Surrogate-model predictions

cubic Y₂O₃ [Ia-3], boron-cadmium pair (B_Y–Cd_Y) / surrogate HSE / association energy (neutral pair from neutral constituents, energy released on pairing) 0.82 eV
θ-Al₂O₃ [C2/m], carbon-hydrogen pair (Cᵢ–Hᵢ) / ML-predicted HSE / association energy (neutral pair from neutral constituents, energy released on pairing) 2.65 eV
AlAs, iodine-titanium pair (I_As–Ti_Al) / ML-HSE / association energy ((I_As-Ti_Al)⁺¹ formed from I_As⁺² + Ti_Al⁻¹, energy released on pairing) 1.32 eV
GaN, iodine-scandium pair (I_N–Sc_Ga) / ML-estimated HSE / association energy ((I_N-Sc_Ga)⁺² formed from I_N⁺² + Sc_Ga⁰, energy released on pairing) 0.24 eV
diamond-cubic Ge [Fd-3m], Al on Ge's site next to interstitial Cl / ML-HSE / association energy (EF at the VBM, energy released on pairing) 0.9 eV
CuAu-I ordered InGaAs2 [P-4m2], Ag on In's site next to interstitial Cl, an ordered alloy / ML-predicted HSE / association energy (neutral pair from neutral constituents, energy released on pairing) 1.09 eV
4H-SiC [P6₃mc], beryllium-magnesium pair (Be_C–Mg_C) / ML-predicted HSE / association energy ((Be_C-Mg_C)⁺¹ formed from Be_C⁰ + Mg_C⁺¹, energy released on pairing) 2.44 eV
Si, tellurium-copper pair (Te_Si–Cuᵢ) / surrogate HSE / association energy ((Te_Si-Cuᵢ)⁰ formed from Te_Si⁰ + Cuᵢ⁰, energy released on pairing) 0.61 eV
HfZrO₄ [Pc], lanthanum-scandium pair (La_Zr–Sc_Hf), long-range-ordered alloy / ML-HSE / association energy ((La_Zr-Sc_Hf)⁰ formed from La_Zr⁰ + Sc_Hf⁰, energy released on pairing) 0.98 eV
m-HfO₂, lanthanum-sodium pair (La_Hf–Na_Hf) / ML-estimated HSE / association energy ((La_Hf-Na_Hf)⁻¹ formed from La_Hf⁻¹ + Na_Hf⁰, energy released on pairing) 0.88 eV
InP, sulfur-nitrogen pair (S_P–Nᵢ) / ML-predicted HSE / association energy ((S_P-Nᵢ)⁰ formed from S_P⁺¹ + Nᵢ⁻¹, energy released on pairing) 0.68 eV
α-quartz SiO2 [P3221], Ga on Si's site next to P on O's site / ML-HSE / association energy (EF at the VBM, energy released on pairing) 5.92 eV